In4GaAg2S6Cl5 [R-3m] was studied in ML-r2SCAN+rVV10, where its electron density-of-states effective mass equals 0.253 m0.
Within ML-r2SCAN+rVV10, RbK5I6 [C2/m] is found to have an electron density-of-states effective mass of 0.33 m0.
BeSiAs2 [I-42d] was studied in ML-DFT (r2SCAN), where its electron density-of-states effective mass equals 0.63 m0.
Within ML-r2SCAN+rVV10, Rb2Ca2BiAs [P4mm] is found to have an electron density-of-states effective mass of 0.200 m0.
Within ML-DFT (r2SCAN), Mn6Ba3HIO18 [P1] is found to have an electron density-of-states effective mass of 6.5 m0.
Within ML-DFT (r2SCAN), Cu2AuNaF8 [I422] is found to have an electron density-of-states effective mass of 11.8 m0.
ThLiCsS3 [Cmcm] was studied in ML-r2SCAN+rVV10, where its electron density-of-states effective mass equals 1.33 m0.
NpKTe2 [R-3m] was studied in ML-r2SCAN+rVV10, where its electron density-of-states effective mass equals 0.82 m0.
Within ML-DFT (r2SCAN), Be3CdTe4 [P-43m] is found to have an electron density-of-states effective mass of 0.68 m0.
Within ML-r2SCAN+rVV10, RhPbCsCl6 [P312] is found to have an electron density-of-states effective mass of 7.8 m0.
Within ML-DFT (r2SCAN), Cu4In4Rb2S9 [C2/m] is found to have an electron density-of-states effective mass of 0.199 m0.
Within ML-r2SCAN+rVV10, (C3H5ON2)(NO3) [Cc] is found to have an electron density-of-states effective mass of 8.0 m0.
ordered Cs2.5Rb2.5CuI4 [R3m] was studied in ML-r2SCAN+rVV10, where its electron density-of-states effective mass equals 0.53 m0.
Cu2LaMg2SbO7 [Ima2] was studied in ML-DFT (r2SCAN), where its electron density-of-states effective mass equals 0.71 m0.
Within ML-r2SCAN+rVV10, TaLiRb2Te4 [I-42m] is found to have an electron density-of-states effective mass of 1.07 m0.
Within ML-DFT (r2SCAN), Ta6Sr4O19 [I-4m2] is found to have an electron density-of-states effective mass of 0.99 m0.
Pb3HgCd4Cs8F24 [P21] was studied in ML-DFT (r2SCAN), where its electron density-of-states effective mass equals 1.98 m0.
Np3Lu4Si4O17 [C2/m] was studied in ML-DFT (r2SCAN), where its electron density-of-states effective mass equals 9.0 m0.
ZnBaSrAs2 [Cmc21] was studied in ML-r2SCAN+rVV10, where its electron density-of-states effective mass equals 0.191 m0.
Cs6Se2O9 [P41212] was studied in ML-DFT (r2SCAN), where its electron density-of-states effective mass equals 0.53 m0.
Within ML-DFT (r2SCAN), KMgCoH6 [Cmc21] is found to have an electron density-of-states effective mass of 1.86 m0.
Within ML-DFT (r2SCAN), CaY6Si2S14 [P3] is found to have an electron density-of-states effective mass of 1.34 m0.
LaBO3 [Pnma] was studied in ML-DFT (r2SCAN), where its electron density-of-states effective mass equals 13.6 m0.
Ga2Zn2BaN4 [Cm] was studied in ML-DFT (r2SCAN), where its electron density-of-states effective mass equals 0.201 m0.
ordered Ca0.25Sr0.75TiO3 [P4/mmm] was studied in ML-DFT (r2SCAN), where its electron density-of-states effective mass equals 2.03 m0.
PbKCsS2 [C2/m] was studied in ML-r2SCAN+rVV10, where its electron density-of-states effective mass equals 0.72 m0.
Cu3K3As2 [R-3m] was studied in ML-r2SCAN+rVV10, where its electron density-of-states effective mass equals 0.53 m0.
Within ML-DFT (r2SCAN), Li2PuHfO10 [P-1] is found to have an electron density-of-states effective mass of 14.4 m0.
InPbRbCl4 [P21/m] was studied in ML-r2SCAN+U+rVV10, where its electron density-of-states effective mass equals 1.52 m0.
Sr3Nb6F20 [P-3m1] was studied in ML-DFT (r2SCAN), where its electron density-of-states effective mass equals 20.7 m0.
Within ML-r2SCAN+rVV10, MgBiSrSbO6 [R3] is found to have an electron density-of-states effective mass of 1.14 m0.
CdCuKS2 [P2/c] was studied in ML-DFT (r2SCAN), where its electron density-of-states effective mass equals 0.44 m0.